Learned estimates of DFT results for known or invented materials

ML-r2SCAN+rVV10 predicts that V(110) deposited on N-terminated MoN(11−20) (remark: this method failed a lab check) has a work of separation of 4.9 J/m².
ML-r2SCAN meta-GGA gives a (110)-oriented BeYSi surface (I41md) a surface energy of 1.7 J/m².
ML-r2SCAN meta-GGA predicts that a (100)-oriented TcSrO3 surface (Pnma) has an adsorption energy of CO by r2SCAN of -1.4 eV.
ML-HSE06 hybrid DFT gives Li3CrF6 (P21/c) an electronic permittivity of 2.2.
ML-r2SCAN meta-GGA predicts that Nb2Mn3TaO12 (C2/m) has a bulk modulus of 163 GPa.
ML-r2SCAN meta-GGA predicts that amorphous Sb82Zr12Ge6 oxide (remark: a learned potential made the glass) has a static dielectric constant of 15.
ML-r2SCAN meta-GGA predicts that Ti3Y4O12 (R-3) has a static dielectric constant of 54.
ML-r2SCAN meta-GGA predicts that Ga3Al2 (R-3m) has a formation energy of 0.1 eV per atom.
ML-r2SCAN meta-GGA predicts that Bi2ZnHf6 (P-62m) has a phonon-limited resistivity at 300 K of 52 μΩ cm.
ML-r2SCAN meta-GGA gives CrSc2SeO8 (P4/mmm) (remark: without LO-TO splitting) a highest zone-center phonon of 788 cm⁻¹.
ML-r2SCAN+rVV10 gives monolayer MoSSe (Se side down) on TiSe2 a unrelaxed work of separation of 0.3 J/m².
ML-HSE06 + spin-orbit coupling gives In0.5Ga0.5As/AlAs on GaAs(001) (remark: this method failed a lab check) an electron barrier from the first layer into the second of 0.5 eV.
ML-HSE06+D3 predicts that RaSiAs2 (P21/c) has an estimated band gap of 1.4 eV.
ML-r2SCAN+rVV10 gives a Ti2CCl2 contact to ML InSe a unrelaxed work of separation of 0.2 J/m².
ML-HSE06 hybrid DFT gives a (0001)-oriented HfSe2 surface (R-3m) (from the bulk band edges) an ionization energy of 6.1 eV.
ML-r2SCAN+rVV10 predicts that amorphous Si87C13 (density 2.364 g/cm³) (remark: a learned potential made the glass) has a Young's modulus of 130 GPa.
ML-r2SCAN meta-GGA gives the interchange of one Sn atom and one C atom in SnC2O6 (Pa-3) (charge: 0) an energy to exchange two nearby atoms of 4.3 eV.
ML-r2SCAN meta-GGA predicts that WPbO4 (P-1) has an electronic permittivity by r2SCAN of 4.8.
ML-r2SCAN meta-GGA predicts that MgNiVB2O6 (P2/m) has an estimated band gap of 1.4 eV.
ML-r2SCAN with HSE06's shift predicts that amorphous (HfO2)0.837(Al2O3)0.087(ZrO2)0.076 (remark: a learned potential made the glass; this method failed a lab check) has an estimated Tauc gap of 5.5 eV.
ML-r2SCAN meta-GGA gives amorphous (Al2O3)0.472(SiO2)0.4(Ta2O5)0.128 (remark: a learned potential made the glass) a formation energy of -3.0 eV/atom.
ML-r2SCAN+rVV10 predicts that amorphous Zn12As50Sb20S18 (at.%) (remark: a learned potential made the glass) has a Young's modulus of 37 GPa.
ML-HSE06 + spin-orbit coupling gives the In0.75Ga0.25As0.8125Sb0.1875/In0.0625Ga0.9375P heterojunction, (001) orientation, at the in-plane lattice constant of InAs (remark: this method failed a lab check) a hole barrier from the first layer into the second of 0.1 eV.
ML-r2SCAN+rVV10 gives Ba2SiO4 (Ama2) a hole mass of 4 m_e.